{"compound": "NdTaO4", "space_group": "P2/c", "system": "O migration by the vacancy mechanism, charge: -2, path: the easiest", "method": "ML-r²SCAN on a learned potential's paths", "diffusion barrier [eV]": 0.92}
{"compound": "TiCe3N4", "space_group": "Pm-3m", "system": "N diffusion via vacancies, path: the easiest", "method": "ML-r²SCAN on a learned potential's paths", "diffusion barrier [eV]": 1.87}
{"compound": "KPuSe2", "space_group": "I-42d", "system": "K migration by the interstitial mechanism, charge: 1, path: the easiest", "method": "ML-r²SCAN on a learned potential's paths", "diffusion barrier [eV]": 0.17}
{"compound": "Ag2O", "space_group": "Pn-3m", "system": "Ag hopping between interstitial positions, ion charge: 1, path: the easiest", "method": "ML-r²SCAN on a learned potential's paths", "diffusion barrier [eV]": 0.14}
{"compound": "GaCuO2", "space_group": "R-3m", "system": "Cu hopping between interstitial positions, ion charge: 1, path: the easiest", "method": "ML-r²SCAN on a learned potential's paths", "diffusion barrier [eV]": 0.09}
{"compound": "MgGeAg2", "space_group": "I-42d", "system": "Mg diffusion via vacancies, ion charge: 2, path: the easiest", "method": "ML-HSE06 on a learned potential's paths", "diffusion barrier [eV]": 0.52}
{"compound": "V4Ba5O15", "space_group": "P-3m1", "system": "Ba diffusion via vacancies, ion charge: 2, path: the easiest", "method": "ML-r²SCAN on a learned potential's paths", "diffusion barrier [eV]": 1.03}
{"compound": "RuK2ONCl5", "space_group": "Pnma", "system": "N diffusion via vacancies, ion charge: 3, path: the easiest", "method": "ML-r²SCAN on a learned potential's paths", "diffusion barrier [eV]": 1.20}